Estimates, from a fitted model

Columns: ML-estimated band gap [electronvolts]; ML-estimated Young's modulus [GPa]; ML-estimated bulk modulus [gigapascals]; ML-estimated formation enthalpy [eV per atom]; ML-estimated thermal conductivity k [W/(m K)]
BaH0.99F0.01Br | 4.4, 44, 30.9, -1.7, 1.4
BaCNO (R3m) | 4.3, 31, 47.7, -1.7, 2.3
S6SbSc (P21/c) | 1.8, 37, 24.8, -0.8, 1.7
PbCl1.98O0.02 | 4.3, 27, 32.9, -1.2, 0.58
thallium manganese selenide Tl4MnSe3 | 0.9, 26, 23.9, -0.45, 0.52
Ba2IO7P | 4.3, 66, 53, -2.5, 1.3
Rb0.04K0.96SO2 | 3.6, 30, 22.7, -1.7, 1.7
O7SSb2Zn | 4.1, 54, 38.7, -1.6, 1.4
Pr0.2Tm0.8AgSe2 | 1.7, 64, 59, -1.3, 0.62
Ti0.9375P0.0625O2 | 3.3, 210, 190, -3.2, 4.7
rubidium aluminum telluride RbAlTe2 | 2.6, 23, 16.4, -1.0, 1.1
barium rhodium oxide Ba4Rh3O10 | 0.48, 100, 107, -2.0, 1.5
GaKS2 | 3.7, 37, 31.5, -1.3, 2.8
As3Cr2Cs3S12 | 1.5, 26, 18.3, -0.72, 0.9
potassium cesium sulfide K0.8Cs1.2S3 | 2.3, 22, 15.9, -1.0, 0.8
As32Co6S21 | 1.1, 58, 32.8, -0.25, 2.2